Tl$_{3}$Mn$_{2}$H$_{2}$F$_{5}$ (#71) | ML-r2SCAN+rVV10 | mean electron effective mass 0.57 m_e
LiSr$_{2}$AlS$_{4}$ (#11) | ML-r2SCAN+rVV10 | mean electron effective mass 0.50 m_e
C$_{2}$H$_{4}$N$_{8}$O$_{2}$Rb$_{2}$ (#14) | ML-r2SCAN+rVV10 | mean electron effective mass 7.3 m_e
TlV(SO$_{4}$)$_{2}$ (#148) | ML-r2SCAN+U | mean electron effective mass 10.2 m_e
Ni(OH)F (#2) | ML-r2SCAN+U+rVV10 | mean electron effective mass 3.5 m_e
CsRb$_{2}$Tb$_{3}$S$_{6}$ (#216) | ML-r2SCAN+rVV10 | mean electron effective mass 0.55 m_e
ZnCo$_{2}$F$_{6}$ (#136) | ML-r2SCAN+U | mean electron effective mass 0.58 m_e
Ag$_{2}$TaSbO$_{6}$ (#61) | ML-r2SCAN+rVV10 | mean electron effective mass 0.40 m_e
Mg$_{2}$O$_{2}$(SbO$_{4}$) (#19) | ML-r2SCAN+U | mean electron effective mass 15.2 m_e
MgTi$_{2}$O$_{2}$(PO$_{4}$)$_{2}$ (#43) | ML-r2SCAN | mean electron effective mass 6.8 m_e
TlAgPuSe3 (Cmcm) | ML-r2SCAN | mean electron effective mass 7.0 m_e
RbSb$_{2}$S$_{4}$ (#2) | ML-r2SCAN+rVV10 | mean electron effective mass 0.57 m_e
Cs$_{2}$Ce$_{2}$SeS$_{3}$ (#156) | ML-r2SCAN+rVV10 | mean electron effective mass 1.24 m_e
BaAg$_{7}$FeV$_{7}$F$_{48}$ (#12) | ML-r2SCAN | mean electron effective mass 11.0 m_e
Y$_{2}$AmS$_{2}$BrF$_{3}$ (#36) | ML-r2SCAN+rVV10 | mean electron effective mass 0.95 m_e
ZnC$_{4}$N$_{4}$H$_{2}$S$_{6}$ (#60) | ML-r2SCAN+rVV10 | mean electron effective mass 3.0 m_e